Throughout this document, values are a machine-learned model's estimates of what the named functional would produce, not calculations or measurements. Some random noise has been added.

Method: ML-predicted r2SCAN; property: bulk-to-interface segregation energy; structure: a substitutional Mg atom at the interface of Hf on Si(001) (remark: an idealized interface); value: -3.1 eV.
Method: ML-predicted r2SCAN; property: segregation energy (minimum dopant energy over interface sites minus its energy within the semiconductor); structure: a single Be atom replacing Si at the interface between amorphous Ta0.9Nb0.1O2.5 and Si(001) (remark: an idealized interface; a learned potential made the glass); value: -1.3 eV.
The ML-predicted r2SCAN number for the interfacial dopant segregation energy of substitutional Be located at the SiGe(110)/Mg (hcp) boundary (remark: an idealized interface) is -0.5 eV.
Result for substitutional In on the Si site at the interface of Si(111) with an overlayer of Pd5In3 (relaxed from COD 1539292) (remark: an idealized interface), ML-predicted r2SCAN level, solute segregation energy (energy with the dopant at its preferred interface site less that with it in the semiconductor): -1.97 eV.
The ML-predicted r2SCAN value of the segregation energy (minimum dopant energy over interface sites minus its energy within the semiconductor) for the LaIr2 (relaxed from COD 2310884)/Si(110) heterointerface hosting a single Bi atom replacing Si (remark: an idealized interface) is -1.8 eV.
With exchange and correlation described by ML-predicted r2SCAN, the interfacial dopant segregation energy for the Ag interstitial in the interfacial region of HfRh3/Si(110) (remark: an idealized interface) is about -3.0 eV.
The ML-predicted r2SCAN prediction for the interfacial dopant segregation energy of an interstitial Zn atom at the junction of Ir and Si(110) (remark: an idealized interface) is -2.3 eV.
With exchange and correlation described by ML-predicted r2SCAN, the dopant segregation energy (best interface site relative to the semiconductor interior, negative if the interface is preferred) for one vanadium atom in an interstitial position at the boundary between SiGe(001) and a film of Tm (remark: an idealized interface) is -1.9 eV.
For the bulk-to-interface transfer energy (dopant energy at the best interface site minus that in the semiconductor) of an interface between Pd5B2 and Si(111) containing substitutional C on the Si site (remark: an idealized interface), ML-predicted r2SCAN yields about -0.9 eV.
System: an interface between PtGe2 and Si(110) containing interstitial Ru (remark: an idealized interface); functional: ML-predicted r2SCAN; segregation energy: about -1.9 eV.
For the best-site segregation energy (interface minus semiconductor interior) of the Ag interstitial at the buried interface of RhIn (relaxed from COD 1539275)-covered Si(001) (remark: an idealized interface), ML-predicted r2SCAN yields -2.1 eV.
